Compound & Symmetry & System & Method & Remark & Result \\
\hline
P21/m HfTe3(001) on P63/mmc ScAl3C3(0001) & - & - & ML-r²SCAN+rVV10 with HSE06 band edges & this method failed a lab check & barrier height Φ$_{Bn}$ 0.90 eV \\
Ba3CoO4 & C2/c & interstitial O & ML-HSE06 hybrid DFT & further charges may be stable & (0/-1) defect level above the top of the valence band 1.35 eV \\
Re & P6$_{3}$/mmc, no. 194 & dilute-limit Au incorporation & ML-r2SCAN meta-GGA & - & solution enthalpy referenced to the pure solute element 1.18 eV \\
Bi(0001) bonded to MgGa$_{2}$O$_{4}$(001) (spinel type) & - & - & ML-r²SCAN+rVV10 & this method failed a lab check & work of separation 0.37 J/m2 \\
Ga$_{2}$Fe$_{7}$GeAu$_{3}$(100) surface & Cm, no. 8 & - & ML-r2SCAN meta-GGA & - & surface energy per unit area 1.20 J/m2 \\
melt-quenched amorphous Si$_{73}$O$_{8}$Br$_{19}$ (at.%, 2.502 g/cc) & - & - & ML-r2SCAN meta-GGA & a learned potential made the glass & static dielectric constant ε$_{0}$ 14.2 \\
CaMg$_{3}$SiN$_{4}$ & I4$_{1}$/a, no. 88 & C$_{N}$ defect & ML-HSE06 hybrid DFT & further charges may be stable & (+1/0) defect level above the top of the valence band 0.88 eV \\
P-3m1 CaI2(0001) on P63mc CdS(10-10) & - & - & ML-r²SCAN+rVV10 with HSE06 band edges & - & valence band offset (CaI$_{2}$ relative to CdS) -0.54 eV \\
Er$_{4}$GaS$_{2}$ & Cmcm, no. 63 & - & ML-r2SCAN meta-GGA & - & intrinsic resistivity at 300 K 93 μΩ cm \\
Ba16ZrTi7O32 & C2/m & (20-1) surface & ML-r2SCAN meta-GGA & - & ionization energy 3.63 eV \\
bcc Cr(111) deposited on tetragonal TlInTe$_{2}$(211) & - & - & ML-r²SCAN+rVV10 with HSE06 band edges & this method failed a lab check & barrier height Φ$_{Bn}$ 0.11 eV \\
In$_{0.5625}$Ga$_{0.4375}$As$_{0.1875}$P$_{0.75}$Sb$_{0.0625}$/SiGe (Ge content 40.625%), strained to InP (001) & - & - & ML-HSE06 + spin-orbit coupling & this method failed a lab check & valence band offset (In$_{0.5625}$Ga$_{0.4375}$As$_{0.1875}$P$_{0.75}$Sb$_{0.0625}$ relative to Si$_{0.59375}$Ge$_{0.40625}$) -0.38 eV \\